Within ML-r2SCAN+rVV10, As16S17 in P2 is found to have a stiffness matrix element C33 of 20 GPa.

Within ML-r2SCAN, Mg2Ni3Zn in Cmmm is found to have a stiffness matrix element C33 of 153 GPa.

Within ML-r2SCAN, Ti2Te3 in C2/m is found to have a stiffness matrix element C33 of 90 GPa.

Pt10H10Br4MnN2 in C2/c was studied in ML-r2SCAN+rVV10, where its stiffness matrix element C33 equals 88 GPa.

Within ML-r2SCAN, Ra2Mg2As2O in C2/m is found to have a stiffness matrix element C33 of 75 GPa.

Within ML-r2SCAN, La2MoO4(SeO3)2 in P-1 is found to have a stiffness matrix element C33 of 121 GPa.

ZnAs in P4/mmm was studied in ML-r2SCAN, where its stiffness matrix element C33 equals 125 GPa.

Within ML-r2SCAN, SnAl in R-3 is found to have a stiffness matrix element C33 of 93 GPa.

Ti9Si2Al in P4/mmm was studied in ML-r2SCAN, where its stiffness matrix element C33 equals 185 GPa.

Within ML-r2SCAN, SeCu3 in I4/mmm is found to have a stiffness matrix element C33 of 96 GPa.

Ba3YZn4 in P4/mmm was studied in ML-r2SCAN, where its stiffness matrix element C33 equals 51 GPa.

Sc3Ni2MoPt4W2 in P3m1 was studied in ML-r2SCAN, where its stiffness matrix element C33 equals 332 GPa.

Within ML-r2SCAN+rVV10, La2SbN in Pnma is found to have a stiffness matrix element C33 of 86 GPa.

Within ML-r2SCAN, Al2Zr3Rh2 in C2/m is found to have a stiffness matrix element C33 of 201 GPa.

Ta2Ga5Mn in P-6m2 was studied in ML-r2SCAN, where its stiffness matrix element C33 equals 237 GPa.

Within ML-r2SCAN, Ca6Zr10Ga3Sb3N17 in I-4m2 is found to have a stiffness matrix element C33 of 191 GPa.